Machine-learning estimates, not calculations

## BN, Au interstitial with charge +1, zinc-blende
estimated r2SCAN results
activation energy for migration: 1.33 eV

## TiN, Cd(Ti) diffusing via V(Ti), rock-salt
estimated r2SCAN results
hopping barrier for long-range diffusion: 3.57 eV